These calculated values have been blurred a little, so none is exact

According to approximate HSE06, a Cu interstitial defect (Cu_i) in m-HfO2 has a transition level ε(3+/2+) measured from the VBM of 1.55 eV.